Task: estimate the ML-r²SCAN+rVV10 with HSE06 band edges result for monolayer SnO on Ta2Se (remark: this method failed a lab check).
Answer: electron injection barrier 1.64 eV

Q: What does ML-r²SCAN+rVV10 with HSE06 band edges give for the ML Sb2Te3/Td-MoTe2 interface (remark: this method failed a lab check)?
A: The electron injection barrier is 0.32 eV.